# Approximate values from a learned model for materials that may not exist

| crystal | symmetry | system | theory | remark | result |
|---|---|---|---|---|---|
| monolayer BiOCl on graphite | - | - | ML-r²SCAN+rVV10 with HSE06 band edges | this method failed a lab check | electron barrier -0.01 eV |
| PtNiS$_2$Cl$_2$ | R$\bar{3}$m | - | ML-r²SCAN+rVV10 | - | formation energy -0.71 eV per atom |
| Cu3TaSeS3 | R3m | (0001) surface | ML-DFT-r2SCAN | - | ionization energy 4.88 eV |
| Ag$_6$WV$_2$ | C222 | - | ML-DFT-r2SCAN | - | formation energy 0.17 eV per atom |
| (010)-oriented MoMgO$_4$ surface | P2/c | - | ML-r²SCAN+U | - | ionization energy 7.23 eV |
| a-Hf$_{23.1}$Al$_{9.6}$Si$_{9.2}$O$_{16.3}$N$_{41.8}$ | - | - | ML-r²SCAN with HSE06's shift | a learned potential made the glass; this method failed a lab check | predicted Tauc gap 3.41 eV |
| X1-Y$_2$SiO$_5$ | - | Y and Si on each other's sites, charge: 0 | ML-DFT-r2SCAN | - | energy to exchange two nearby atoms 4.74 eV |
| Li2CrO3 | Cmc21 | - | ML-DFT-r2SCAN | - | hole mass 8.0 m_e |
| In0.25Ga0.75As0.6875Sb0.3125/In0.5Ga0.5As on InP(001) | - | - | ML-HSE06 with spin–orbit coupling | this method failed a lab check | electron barrier from the first layer into the second -0.19 eV |
| NpFr$_2$F$_6$ | P$\bar{3}$m1 | for T = 300 K | ML-DFT-r2SCAN | - | isotopically pure lattice thermal conductivity 1.02 W/(m K) |
| I-42m Cu2CdSiTe4(110) on Fm-3m DyH2(110), fit 3 | - | - | ML-r²SCAN+rVV10 | this method failed a lab check | work of separation 1.39 J/m² |
| CdRh11O48 | P1 | - | ML-r²SCAN+rVV10 | - | bulk modulus 22.9 GPa |